According to ML-r2SCAN+rVV10, the TaSe2–ML BiOI interface has a W_ad (unrelaxed) of 0.2 J/m². According to ML-PBE0, cubic magnesium hexafluorotitanate [Fm-3m] has an estimated band gap of 8.0 eV. According to ML-r2SCAN+rVV10 with HSE06 band edges, the hexagonal Ba4Ta2O9(0001)/cubic CdTe(100) heterointerface has a VBO (Ba4Ta2O9 relative to CdTe) of -1.6 eV. At the ML-DFT-HSE06 level, monoclinic Cs11Tl6F29 [C2/m] shows an estimated band gap of 4.6 eV. At the ML-DFT-r2SCAN level, the (021) facet of monoclinic silicon sesquioxide [Cm] shows a γ_surf of 1.2 J/m². According to ML-r2SCAN with HSE06 band edges, Ge-site Sb in orthorhombic Al2GeO4F2 [Pnma] (remark: further charges may be stable) has a (+1/0) donor level above the valence band of 4.2 eV. At the ML-DFT-r2SCAN level, tetragonal LiGd6Te4AsO12 [P-421m] (remark: without LO-TO splitting) shows an ω_max(Γ) of 711 1/cm. At the ML-DFT-r2SCAN level, cubic Zr5Ru3V2 [I213] shows a K_0 of 151 GPa.